Output of a DFT surrogate for materials that may not exist

Crystal & Symmetry & System & Theory & Remark & Result \\
\hline
In$_{0.3125}$Ga$_{0.6875}$As/Zn$_{0.4375}$Cd$_{0.1875}$Mg$_{0.375}$Se$_{0.5625}$Te$_{0.4375}$ on InP(110) & - & - & ML-HSE06 with spin–orbit coupling & this method failed a lab check & hole barrier from the first layer into the second 0.65 eV \\
melt-quenched amorphous 77.5ZnO-12.4Al$_{2}$O$_{3}$-10.1SnO$_{2}$ (mol%) & - & - & ML-r2SCAN & a learned potential made the glass & static dielectric constant 11.8 \\
BL NbS$_2$Br$_2$ & - & - & ML-r²SCAN+rVV10 & this method failed a lab check & work of separation 0.224 J/m² \\
C$_6$H$_{20}$Br$_4$N$_4$ & C2/m & - & ML-r²SCAN+rVV10 & - & hole mass 3.7 m_e \\
InSe & C2/m & Cl on Se's site & ML-HSE06 & further charges may be stable & transition level above valence band (+1/0) 1.57 eV \\
amorphous Zr56Hf33B11 oxynitride with 28% N & - & - & ML-r²SCAN+rVV10 & a learned potential made the glass & formation energy -2.98 eV/atom \\
In$_{0.5}$Ga$_{0.5}$Sb/In$_{0.0625}$Al$_{0.875}$Ga$_{0.0625}$As on GaSb(110) & - & - & ML-HSE06 with spin–orbit coupling & this method failed a lab check & hole barrier from the first layer into the second 0.98 eV \\
Ge$_{0.6}$Si$_{0.4}$O$_2$/1L-MoS$_2$ & - & - & ML-r²SCAN with hybrid band edges & a learned potential made the glass; this method failed a lab check & electron barrier 1.63 eV \\
MnPt/SiO$_2$ & - & - & ML-r2SCAN & a learned potential made the glass & unrelaxed work of separation 0.81 J/m² \\
YCo2 & P63/mmc & (10-11) surface & ML-r2SCAN & - & work function 2.88 eV \\
ordered Cd$_{0.875}$Zn$_{0.125}$Te & F-43m & nitrogen atom occupying a tellurium lattice site (N$_{\mathrm{Te}}$), growth conditions giving the lowest defect formation energy & ML-r²SCAN+rVV10 with HSE06 band edges & further charges may be stable & formation energy with Fermi level in mid gap 2.64 eV \\
a-Ga$_{0.23}$Te$_{0.77}$ & - & - & ML-r²SCAN+D3 & a learned potential made the glass & estimated gap without tail states 0.97 eV \\
La2V3Co2Si2B3 & I4/mmm & - & ML-r2SCAN & - & estimated band gap 0.00 eV \\
Cd$_2$Cs$_4$In$_2$O & I4/mmm & - & ML-r²SCAN+rVV10 & - & shear modulus 6.7 GPa \\
Sc3InGa3CoNi5 & P-4m2 & - & ML-r2SCAN & - & plasma frequency 3.75 eV \\
V$_2$AlC on GaAs (100) & - & - & ML-r²SCAN with HSE06 band edges & this method failed a lab check & electron barrier 0.48 eV \\
AsBiCa$_2$Hg$_2$Mo$_4$O$_{21}$ & P1 & - & ML-r²SCAN+rVV10 & - & bulk modulus 56 GPa \\
Nb (110) deposited on WO$_3$ (001) (monoclinic tungsten trioxide type) & - & - & ML-r²SCAN+rVV10 with HSE06 band edges & - & electron barrier 0.00 eV \\
ZrRuSi on GaAs (100) & - & - & ML-r²SCAN with HSE06 band edges & this method failed a lab check & electron barrier 0.56 eV \\
crystalline LuMo/SiO$_2$ & - & - & ML-r2SCAN & a learned potential made the glass & unrelaxed work of separation 3.11 J/m² \\
Sc5Sn3 on SiGe(110) & - & - & ML-r2SCAN & - & interface energy -0.14 J/m² \\
amorphous aluminum silicon oxynitride (Si/(Al+Si) = 0.32, N/(N+O) = 0.5) & - & - & ML-r2SCAN & a learned potential made the glass & static dielectric constant 8.9 \\
Si$_{0.46875}$Ge$_{0.53125}$/Si$_{0.5}$Ge$_{0.5}$ on Ge(001) & - & - & ML-HSE06 with spin–orbit coupling & this method failed a lab check & electron barrier from the first layer into the second -0.03 eV \\
Hg2In2Se3 & R-3m & - & ML-r²SCAN+rVV10 & - & bulk modulus 29.8 GPa \\